These calculated values have been blurred a little, so none is exact.

Our approximate PBE0 estimate of the binding energy of the complex (energy cost of separating the pair) for (Ti_Hf–Zr_Hf)[−] from Ti_Hf[−] + Zr_Hf[0] for Ti on Hf's site next to Zr on Hf's site in monoclinic HfO2 (P21/c) is about 0.4 eV.
At the approximate DFT-HSE06 level, the binding energy of the complex (energy cost of separating the pair) for Fermi energy at the conduction band edge for the Al–Al complex (Al_Zn–Al_Zn) in zinc blende ZnS (F4̄3m) is 0.37 eV.
With the approximate DFT-HSE06 functional, the binding energy of the complex (energy cost of separating the pair) for (Mg_B–V_B)[2−] from Mg_B[−] + V_B[−] for Mg on B's site next to a vacancy of B in h-BN (P63/mmc) (remark: Mg_B–v_B(-2) may not be converged; Mg_B–v_B can rearrange into a lower defect; v_B can rearrange into a lower defect) works out to 1.58 eV.
This section concerns F on S's site next to Ta on Mo's site in 2H-MoS2 (P63/mmc), whose binding energy of the complex (energy cost of separating the pair) for (F_S–Ta_Mo)[−] from F_S[0] + Ta_Mo[−] in approximate DFT-HSE06 is 0.31 eV.
When the Sn–O complex (Sn_Ga–Oᵢ) in InGaZnO₄ (P2/m, ordered mixed crystal) (remark: Sn_Ga–O_i(+1) is lower with its parts further apart) is treated with approximate DFT-r2SCAN, the binding energy of the complex (energy cost of separating the pair) for (Sn_Ga–Oᵢ)[+] from Sn_Ga[+] + Oᵢ[0] is about -0.5 eV.
The short answer is that the approximate DFT-HSE06 binding energy of the complex (energy cost of separating the pair) for (Hf_Al–Sc_Al)[−] from Hf_Al[−] + Sc_Al[0] for the Hf–Sc complex (Hf_Al–Sc_Al) in wurtzite AlN (P6₃mc) is 0.54 eV.
We consider Ge on C's site next to N on C's site in C (Fd-3m), for which the approximate DFT-HSE06 binding energy of the complex (energy cost of separating the pair) for (Ge_C–N_C)[−] from Ge_C[0] + N_C[−] is 1.4 eV.
